{"compound": "interface between Pb3Y and a-HfO2", "method": "ML-r2SCAN", "remark": "a learned potential made the glass; this method failed a lab check", "effective work function [eV]": 3.55}
{"compound": "crystalline Zr3Mo on amorphous SiO2", "method": "ML-r2SCAN", "remark": "a learned potential made the glass; this method failed a lab check", "effective work function [eV]": 3.58}
{"compound": "interface between Ir3Mg and a-SiO2", "method": "ML-r2SCAN", "remark": "a learned potential made the glass; this method failed a lab check", "effective work function [eV]": 3.71}
{"compound": "interface between Co3Pb and a-Al2O3, with 4.5 O/nm² at the interface", "method": "ML-r2SCAN", "remark": "a learned potential made the glass; this method failed a lab check", "effective work function [eV]": 5.00}
{"compound": "interface between crystalline Nb3VC4 and a-HfO2", "method": "ML-r2SCAN", "remark": "a learned potential made the glass; this method failed a lab check", "effective work function [eV]": 4.22}
{"compound": "interface between crystalline HfAuN2 and a-Al2O3", "method": "ML-r2SCAN", "remark": "a learned potential made the glass; this method failed a lab check", "effective work function [eV]": 4.50}
{"compound": "interface between CoMn and a-Al2O3", "method": "ML-r2SCAN", "remark": "a learned potential made the glass; this method failed a lab check", "effective work function [eV]": 4.32}
{"compound": "interface between Ga3Cu and a-HfO2, with 2 O/nm² at the interface", "method": "ML-r2SCAN", "remark": "a learned potential made the glass; this method failed a lab check", "effective work function [eV]": 4.26}
{"compound": "crystalline MoC on amorphous SiO2", "method": "ML-r2SCAN", "remark": "a learned potential made the glass; this method failed a lab check", "effective work function [eV]": 4.18}
{"compound": "interface between AlMg and a-ZrO2", "method": "ML-r2SCAN", "remark": "a learned potential made the glass; this method failed a lab check", "effective work function [eV]": 3.54}
{"compound": "Ba3Mg on amorphous SiO2", "method": "ML-r2SCAN", "remark": "a learned potential made the glass; this method failed a lab check", "effective work function [eV]": 2.83}
{"compound": "Cu on amorphous ZrO2", "method": "ML-r2SCAN", "remark": "a learned potential made the glass; this method failed a lab check", "effective work function [eV]": 4.08}
{"compound": "crystalline Ga3RuN4 on amorphous Al2O3 with 2 O/nm² between them", "method": "ML-r2SCAN", "remark": "a learned potential made the glass; this method failed a lab check", "effective work function [eV]": 4.56}
{"compound": "interface between TiRu and a-Al2O3", "method": "ML-r2SCAN", "remark": "a learned potential made the glass; this method failed a lab check", "effective work function [eV]": 3.92}
{"compound": "interface between Nb3Be and a-Al2O3", "method": "ML-r2SCAN", "remark": "a learned potential made the glass; this method failed a lab check", "effective work function [eV]": 3.89}
{"compound": "interface between TcTi and a-ZrO2", "method": "ML-r2SCAN", "remark": "a learned potential made the glass; this method failed a lab check", "effective work function [eV]": 3.96}